Surrogate-model predictions

* cubic InP (F-43m), gallium at a phosphorus site paired with sulfur in place of one phosphorus atom: ML-estimated HSE06 (remark: shallow levels aren't counted) ε(0/-1) − E_V 0.88 eV
* α-quartz SiO2, Mg atom occupying a Si site next to a Cr_i interstitial: ML-predicted HSE06 (remark: shallow levels aren't counted) 0/-1 charge-state transition energy above the VBM 3.75 eV
* monoclinic HfO2, first-neighbour pair formed by F on the O sublattice and one P atom in place of a host O atom: ML-HSE06 (remark: shallow levels aren't counted) energy of the +8/+6 transition above the valence band top 0.92 eV
* h-BN, Ta-on-B substitution and Si occupying one B site side by side: estimated HSE06 (remark: shallow levels aren't counted) (0/-1) level measured from the valence band maximum 3.99 eV